Estimated by a model fitted to DFT

α-Al2O3 (R-3c), As on O's site next to interstitial O
functional: ML-estimated HSE06 hybrid DFT
remark: shallow levels aren't counted
(4+/5+) defect level above the top of the valence band: 0.4 eV

cubic BAs (F-43m), nearest-neighbor H_i–F_As pair
functional: surrogate HSE06 hybrid DFT
remark: shallow levels aren't counted
(0/+) defect level above the top of the valence band: 1.04 eV

wurtzite AlN (P63mc), C on Al's site next to O on N's site
functional: surrogate HSE06 hybrid DFT
complex binding energy (C_Al′′′ + O_N^• ⇌ (C_Al-O_N)′′, positive means attraction): 3.33 eV

α-quartz SiO2 (P3221), Ga on Si's site next to Sc on Si's site
functional: ML-estimated HSE06 hybrid DFT
complex binding energy (neutral pair from neutral constituents, positive means attraction): 0.8 eV